Estimated by a model fitted to DFT

Fm-3m PaN(111) on P63/mmc Ta2AlC(0001) by surrogate r2SCAN+rVV10 -> work of separation 4.32 J/m^2
F-43m NbRuSb(110) on F-43m ZnS(110) by surrogate r2SCAN+rVV10 -> work of separation 1.2 J/m^2
La (0001) [P6₃/mmc] on a Ca₂PI (0001) [R3̄m] substrate by surrogate r2SCAN+rVV10 (remark: this method failed a lab check: work of separation) -> work of separation 0.54 J/m^2
P-43m Cu3TaSe4(110) on Fm-3m Na2S(110) by surrogate r2SCAN+rVV10 -> work of separation 0.78 J/m^2